At the ML-HSE06 on a learned potential's paths level, lithium vacancy (V$_{\mathrm{Li}}$) diffusion in Li$_{2}$Te$_{2}$O$_{5}$ [P2$_{1}$/c] (ion charge: 2, path: the easiest) shows an E$_{mig}$ of 0.65 eV.

At the ML-HSE06 on a learned potential's paths level, Mg migration by the vacancy mechanism in MgCuO2 [Pmc21] (charge: 2, path: the easiest) shows an E$_{mig}$ of 0.95 eV.

According to ML-r2SCAN on a learned potential's paths, selenium vacancy (V$_{\mathrm{Se}}$) diffusion in Y$_{5}$CuSe$_{4}$ [C2/m] (path: the easiest) has an E$_{mig}$ of 2.26 eV.

According to ML-r2SCAN on a learned potential's paths, diffusion of interstitial germanium in Sr$_{5}$Ge$_{6}$ [P$\bar{6}$2m] (path: the easiest) has an E$_{mig}$ of 0.57 eV.

At the ML-r2SCAN+rVV10 on a learned potential's paths level, calcium vacancy (V$_{\mathrm{Ca}}$) diffusion in CaPt$_{4}$O$_{5}$ [Immm] (ion charge: 2, path: the easiest) shows an E$_{mig}$ of 1.68 eV.

At the ML-r2SCAN on a learned potential's paths level, diffusion of interstitial calcium in CaTa$_{2}$O$_{6}$ [C2/c] (ion charge: 2, path: the easiest) shows an E$_{mig}$ of 1.73 eV.

At the ML-HSE06 on a learned potential's paths level, diffusion of interstitial tellurium in CaCd$_{7}$Te$_{8}$ [F$\bar{4}$3m] (path: the easiest) shows an E$_{mig}$ of 0.26 eV.

At the ML-r2SCAN on a learned potential's paths level, diffusion of interstitial gallium in SrCo$_{4}$Ga$_{8}$ [I4/mmm] (path: the easiest) shows an E$_{mig}$ of 0.32 eV.

At the ML-HSE06 on a learned potential's paths level, oxygen vacancy (V$_{\mathrm{O}}$) diffusion in MgO [P6$_{3}$mc] (ion charge: -2, path: the easiest) shows an E$_{mig}$ of 1.71 eV.

At the ML-HSE06 on a learned potential's paths level, Mg migration by the interstitial mechanism in MgZrO3 [R-3] (charge: 2, path: the easiest) shows an E$_{mig}$ of 2.19 eV.

According to ML-r2SCAN on a learned potential's paths, diffusion of interstitial gallium in Th$_{3}$Ga$_{3}$N [Fd$\bar{3}$m] (path: the easiest) has an E$_{mig}$ of 0.48 eV.

At the ML-r2SCAN on a learned potential's paths level, nitrogen vacancy (V$_{\mathrm{N}}$) diffusion in Si$_{2}$CN [P4/mmm] (path: the easiest) shows an E$_{mig}$ of 3.29 eV.